These calculated values have been blurred a little, so none is exact

With approximate hybrid DFT (HSE06), we obtain for a nearest-neighbor B_{Si}–Al_{Si} pair in 4H-SiC a binding energy (positive if they attract) (between neutral defects) of 0.56 eV.

Calculations on interstitial Pd diffusion in InP (net charge 0) with approximate DFT (r2SCAN) yield a migration barrier (in all three dimensions) of 0.41 eV.

Calculations on a nearest-neighbor Y_{Zr}–N_{O} pair in HfZrO₄ [#7] (an ordered alloy) with approximate hybrid DFT (HSE06) (remark: the host may rearrange around N_O–Y_Zr(+6); N_O–Y_Zr(+6) may not be converged; the host may rearrange around N_O–Y_Zr(+4); N_O–Y_Zr(+4) may not be converged) yield a transition level above valence band (+6/+4) of 0.85 eV.

With approximate hybrid DFT (HSE06), we obtain for a nearest-neighbor v_{Si}–Ge_{Si} pair in α-quartz SiO₂ (remark: Ge_Si–v_Si can rearrange into a lower defect) a binding energy (positive if they attract) (Ge_Si(0) + v_Si(0) → Ge_Si–v_Si(0)) of 0.66 eV.

Calculations on C on S's site next to a vacancy of Mo in 2H-MoS2 [P63/mmc] with approximate hybrid DFT (HSE06) (remark: C_S–v_Mo(-2) can rearrange into a lower defect; C_S–v_Mo can rearrange into a lower defect; v_Mo(-3) may not be converged) yield a binding energy (positive if they attract) (Fermi level at the conduction band's bottom) of 0.46 eV.

With approximate hybrid DFT (HSE06), we obtain for the Cl–vacancy pair moving on the Te sublattice in CdTe (singly positive) (remark: The lowest form's or the saddle's largest moves, in the smaller cell and then in HSE06, add up to over 0.8 Å, so HSE06's value is less sure) a migration barrier (in all three dimensions) of 1.52 eV.

Calculations on Nb on Zr's site next to Sc on Zr's site in monoclinic ZrO2 [P21/c] with approximate hybrid DFT (HSE06) yield a transition level above valence band (-1/-2) of 4.43 eV.

With approximate hybrid DFT (HSE06), we obtain for Co migration by the interstitial mechanism in Al2O3 [C2/m] (θ-phase, charge 0, unpaired electrons: 1) a migration barrier (along [0 1 0]) of 0.26 eV.

Calculations on O migration by the interstitial mechanism in BN [P63/mmc] (hexagonal, charge 0) with approximate DFT (r2SCAN) yield a migration barrier (within the (0 0 1) plane) of 0.61 eV.

With approximate hybrid DFT (HSE06), we obtain for a nearest-neighbor P_{N}–Mn_{Ga} pair in GaN a binding energy (positive if they attract) (Mn_Ga(0) + P_N(0) → Mn_Ga–P_N(0)) of 0.29 eV.

With approximate hybrid DFT (HSE06), we obtain for a nearest-neighbor v_{Si}–F_{O} pair in HfSiO₄ [#141] (remark: F_O–v_Si can rearrange into a lower defect; v_Si(-4) may not be converged; v_Si can rearrange into a lower defect) a binding energy (positive if they attract) (Fermi level at mid-gap) of 3.3 eV.

Calculations on interstitial Zn diffusion in rutile SnO₂ (doubly positive) with approximate DFT (r2SCAN) (remark: The lowest form's or the saddle's largest moves, in the smaller cell and then in HSE06, add up to over 0.8 Å, so HSE06's value is less sure) yield a migration barrier (along [0 0 1]) of 0.1 eV.

With approximate DFT (r2SCAN), we obtain for interstitial Zn diffusion in rutile GeO₂ (doubly positive) a migration barrier (along [0 0 1]) of 0.13 eV.

With approximate hybrid DFT (HSE06), we obtain for a nearest-neighbor Oᵢ–Al_{Zn} pair in InGaZnO₄ [#10] (an ordered alloy) a binding energy (positive if they attract) (Al_Zn(+1) + O_i(0) → Al_Zn–O_i(+1)) of -0.17 eV.

With approximate hybrid DFT (HSE06), we obtain for a nearest-neighbor Y_{Ti}–Mg_{Ti} pair in anatase TiO₂ [#141] a binding energy (positive if they attract) (Mg_Ti(0) + Y_Ti(-1) → Mg_Ti–Y_Ti(-1)) of 1.5 eV.

Calculations on Hf on La's site next to interstitial H in hexagonal La2O3 [P-3m1] with approximate hybrid DFT (HSE06) yield a binding energy (positive if they attract) (Hf_La(+1) + H_i(-1) → Hf_La–H_i(0)) of -0.15 eV.

Calculations on a nearest-neighbor Si_{N}–B_{Si} pair in β-Si₃N₄ with approximate hybrid DFT (HSE06) (remark: B_Si–Si_N(0) can rearrange into a lower defect; B_Si–Si_N(-2) can rearrange into a lower defect; B_Si–Si_N can rearrange into a lower defect) yield a transition level below conduction band (0/-2) of 1.65 eV.

Calculations on Al on Ga's site next to interstitial O in β-Ga2O3 [C2/m] with approximate hybrid DFT (HSE06) (remark: the host may rearrange around Al_Ga–O_i(+2)) yield a transition level below conduction band (+2/+1) of 3.95 eV.

With approximate hybrid DFT (HSE06), we obtain for a nearest-neighbor Au_{Si}–Al_{Si} pair in Si a binding energy (positive if they attract) (Al_Si(-1) + Au_Si(+1) → Al_Si–Au_Si(0)) of 1.35 eV.

With approximate hybrid DFT (HSE06), we obtain for Mo on In's site next to N on O's site in bixbyite In2O3 [Ia-3] (remark: the host may rearrange around Mo_In–N_O(+4)) a binding energy (positive if they attract) (Mo_In(+3) + N_O(+1) → Mo_In–N_O(+4)) of 0.13 eV.

Calculations on a nearest-neighbor S_{As}–Be_{Ga} pair in CuAu-type InGaAs₂ (an ordered alloy) with approximate hybrid DFT (HSE06) yield a binding energy (positive if they attract) (Fermi level at the conduction band's bottom) of 0.69 eV.

Calculations on a vacancy of O next to interstitial H in wurtzite BeO [P63mc] with approximate hybrid DFT (HSE06) yield a binding energy (positive if they attract) (v_O(+2) + H_i(+1) → v_O–H_i(+3)) of -1.06 eV.

Calculations on interstitial S diffusion in GaSb (net charge 0) with approximate DFT (r2SCAN) (remark: The final single points moved r2SCAN's barrier by -0.23 eV, so it depends on the k-points, or on which electronic state a run finds) yield a migration barrier (in all three dimensions) of 0.99 eV.

Calculations on interstitial Br diffusion in bixbyite Sc₂O₃ (singly positive) with approximate hybrid DFT (HSE06) yield a migration barrier (in all three dimensions) of 2.09 eV.